Task: estimate the ML-r²SCAN result for YPtBi (yttrium platinum bismuthide) (space group No. 216) (T = 300 K).
Answer: phonon frequency below which 90% of the heat is carried 98 1/cm

Q: What does ML-r²SCAN give for Ag1 O2 Sm1 (space group No. 166) (T = 300 K)?
A: The phonon frequency below which 90% of the heat is carried is 149 1/cm.

Q: What does ML-r2SCAN+rVV10 give for Ca3 Mn1 S4 (space group No. 31) (T = 300 K)?
A: The phonon frequency below which 90% of the heat is carried is 145 1/cm.

Task: estimate the ML-r²SCAN result for YbNbO$_{4}$ (ytterbium niobate) (space group No. 13) (T = 300 K).
Answer: phonon frequency below which 90% of the heat is carried 303 1/cm

Q: What does ML-r²SCAN give for MgIn2F8 (space group I213) (at 300 K)?
A: The phonon frequency below which 90% of the heat is carried is 136 1/cm.

Q: What does ML-r²SCAN give for B1 Mo2 Na1 O8 (space group No. 15) (T = 300 K)?
A: The phonon frequency below which 90% of the heat is carried is 449 1/cm.

Q: What does ML-r²SCAN give for Ba$_{2}$As$_{2}$O$_{7}$ (barium pyroarsenate) (space group No. 74) (T = 300 K)?
A: The phonon frequency below which 90% of the heat is carried is 328 1/cm.

Task: estimate the ML-r2SCAN+U result for As2 Ca3 Co1 O9 (space group No. 15) (T = 300 K).
Answer: phonon frequency below which 90% of the heat is carried 266 1/cm

Task: estimate the ML-r2SCAN+rVV10 result for In1 K4 Na1 S4 (space group No. 23) (T = 300 K).
Answer: phonon frequency below which 90% of the heat is carried 106 1/cm

Q: What does ML-r²SCAN give for Ag2CdGeS4 (space group Pmn21) (at 300 K)?
A: The phonon frequency below which 90% of the heat is carried is 82 1/cm.

Task: estimate the ML-r2SCAN+rVV10 result for Ba3 Ce1 Cl6 Fe1 (space group No. 167) (T = 300 K).
Answer: phonon frequency below which 90% of the heat is carried 85 1/cm

Task: estimate the ML-r²SCAN result for Ba2 C6 F1 Li3 N6 O6 (space group No. 176) (T = 300 K).
Answer: phonon frequency below which 90% of the heat is carried 150 1/cm

Q: What does ML-r²SCAN give for C6 Mg1 O24 Pt3 (space group No. 146) (T = 300 K)?
A: The phonon frequency below which 90% of the heat is carried is 114 1/cm.

Task: estimate the ML-r2SCAN+rVV10 result for Ba2 Mg2 Sb2 Te1 (space group No. 166) (T = 300 K).
Answer: phonon frequency below which 90% of the heat is carried 88 1/cm

Task: estimate the ML-r²SCAN result for Ge1 K1 Te5 Tl1 (space group No. 140) (T = 300 K).
Answer: phonon frequency below which 90% of the heat is carried 115 1/cm

Task: estimate the ML-r²SCAN result for Cu2 Ge1 S2 Se2 Zn1 (space group No. 31) (T = 300 K).
Answer: phonon frequency below which 90% of the heat is carried 65.3 1/cm